Values estimated by a neural network for real and hypothetical materials (not simulated directly).

With ML-r2SCAN+rVV10, we obtain for tetragonal Be3Cd4NiB16C16 [I-42m] a bulk elastic modulus of 187 GPa.
With ML-DFT-r2SCAN, we obtain for rhombohedral SrHfN2 [R-3m] a lattice contribution to the thermal conductivity at 300 K (directional average, single isotope per element, r2SCAN + BTE) of 7 W/m-K.
Calculations on a (21-31)-oriented surface of hexagonal Zn2Pt6Si3 [P-62m] with ML-DFT-r2SCAN yield a surface energy per unit area of 1.4 J/m2.
With ML-DFT-HSE06, we obtain for orthorhombic MnHf7Zr8O32 [Fmm2] an estimated E_gap of 3.6 eV.